Properties predicted by machine learning for real and hypothetical materials (not simulated directly).

Compound & Functional & Remark & Highest zone-center phonon [cm-1] \\
\hline
rhombohedral ErOF & ML-r2SCAN & without LO-TO splitting & 514 \\